non-crystalline Ge0.67As0.27S0.06 by ML-HSE06 (remark: a learned potential made the glass) -> estimated E_g excluding tail states 1.52 eV
trigonal TbHfAl8Ga4Ge8 (P31m) by ML-r2SCAN -> plasma frequency 3.80 eV
amorphous SiO2/HfO2 with a mixed-oxide dipole layer (75% Tl, 25% Mg) by ML-r2SCAN (remark: a learned potential made the glass; this method failed a lab check; the HfO2 is largely crystalline) -> threshold voltage shift -1.049 V
orthorhombic Zn6Sn5C2 (Pmmn) by ML-r2SCAN -> plasma frequency 4.45 eV
non-crystalline Te0.55Zn0.25Si0.2 by ML-r2SCAN (remark: a learned potential made the glass) -> dielectric constant κ (static) 13.1
non-crystalline Ge0.61Te0.29Ga0.1 by ML-r2SCAN+rVV10 (remark: a learned potential made the glass) -> formation energy E_f 0.06 eV/atom
orthorhombic CaSnAsP (I212121), V_Ca by ML-r2SCAN with HSE06 band edges (remark: further charges may be stable) -> (+/0) defect level above the top of the valence band 0.28 eV
cubic CaThAs2 (Fd-3m), temperature: 300 by ML-r2SCAN+rVV10 -> isotope-pure κ_ph at T = 300 K, averaged over directions (BTE, r2SCAN) 8.0 W m⁻¹ K⁻¹
monoclinic Ge21H16O3 (P21) by ML-r2SCAN+rVV10 -> effective mass (holes) 1.07 mₑ
orthorhombic Cs3YSb2 (Ibam), at 300 K by ML-r2SCAN -> isotopically pure κ_ph 0.47 W m⁻¹ K⁻¹
amorphous SiO2/HfO2 with a mixed-oxide dipole layer (50% Be, 50% Ti) by ML-r2SCAN (remark: a learned potential made the glass; this method failed a lab check; the HfO2 is largely crystalline) -> threshold voltage shift 0.030 V
cubic CaAl2O4 (Fd-3m) by ML-r2SCAN -> bulk elastic modulus 177 GPa